We used a machine-learned model to estimate what the named method would give for every value below; these are not calculations or measurements. Some random noise has been added.

Estimated neutral binding energy (referenced to the two isolated neutral defects, positive if pairing is favoured) for ZnSe (F-43m) with F substituting for Se sitting right next to Ta at an interstitial site (surrogate HSE06): 1.6 eV.
The surrogate HSE06 prediction for the incremental interstitial binding energy of germanium containing a single Hf interstitial attached to the N4V complex (remark: all defects neutral) is 3.49 eV.
According to surrogate HSE06, the defect binding energy (pair and separate parts all uncharged, positive means bound) for interstitial Ti paired with vanadium at an interstitial site at nearest-neighbour distance in cubic BN equals 3.38 eV.
Entry for the Mg_Ge substitutional defect at the Ge(111) face beneath a layer of Y5Ge3 (remark: an idealized interface): surrogate r2SCAN interface segregation energy (referenced to the dopant inside the semiconductor, negative if the best interface site attracts it) = -1.47 eV.
The neutral-state binding energy for the 1NN complex of an interstitial Ni atom with a single Si atom replacing B in BN (F-43m), according to surrogate HSE06, is 1.11 eV.
In the surrogate HSE06 description of the 1NN complex of an extra C atom between lattice sites with substitutional Li in Si, the neutral-state binding energy is about 3.8 eV.
The total binding energy (energy released on assembling the neutral cluster from isolated neutral defects) for a vacancy decorated with one Mg and two Be on adjacent substitutional sites in Si (Fd-3m), according to surrogate HSE06, is about 5.3 eV.
With surrogate r2SCAN, the work of separation after relaxation for the Ir(001)/YVO4(100) (zircon structure) interface with 10.1 Cl atoms per square nanometre (remark: not checked against measurements) is 0.01 J/m².
For the GdSi2/Ge(111) interface with an extra Nb atom between lattice sites (remark: an idealized interface), surrogate r2SCAN gives the interface segregation energy as -2.6 eV.
The predicted defect-pair binding energy for one vanadium atom in place of a host Cd atom next to the Li_i defect in CdTe (remark: all defects neutral), using surrogate HSE06, is 0.6 eV.
This section concerns Pb(001) in contact with WSi2(110) (molybdenum disilicide structure) across an interface containing B at 1.08 monolayer coverage (remark: this method has passed no lab check, and failed one on pairs that react), whose film-substrate work of separation (including relaxation, with the impurity remaining on the surface where it is more stable) in surrogate r2SCAN+rVV10 is 1.07 J/m².
Surrogate r2SCAN relaxed interfacial work of separation for B-ended ZrB2(0001) (aluminium diboride structure) coated with Al(111), with Cl at a coverage of 0.33 ML at the boundary (remark: not checked against measurements): 1.57 J/m².
In the surrogate HSE06 description of substitutional F with the Pt-on-Si substitution as its nearest neighbour in silicon, the complex binding energy (sum of the two neutral formation energies minus that of the neutral pair) is 2.5 eV.
For ZnO(10-10) (wurtzite structure) covered first with Cl impurities at 5.0e14 cm⁻² and then with Ir(111) (remark: this method failed a lab check: a work of adhesion's change between two substrates), surrogate r2SCAN+rVV10 gives the relaxed film-substrate work of separation as 0.5 J/m².
For one B atom in place of a host Si atom in the interfacial region of Pt3In/Si(110) (remark: an idealized interface), the energy of segregation (dopant at the optimal interface site minus dopant in the semiconductor) expected from surrogate r2SCAN is -0.7 eV.
For the defect-pair binding energy (all species neutral, positive for attraction) for SiGe, ordered as zinc blende (the real alloy is random) with the As-on-Si substitution sitting right next to a single Zr atom replacing Ge, the surrogate HSE06 value is 1.5 eV.
Turning to a single Ge atom replacing Si at the plane of contact between WB and Si(001) (remark: an idealized interface), the surrogate r2SCAN segregation energy (negative when the best interface site is more stable than a site inside the semiconductor) amounts to 0.02 eV.
For an interstitial Mn atom held at a dopant-vacancy complex of composition Be2V in silicon, the interstitial binding energy (relative to the existing neutral cluster and a distant neutral interstitial, positive if bound) expected from surrogate HSE06 is 2.3 eV.
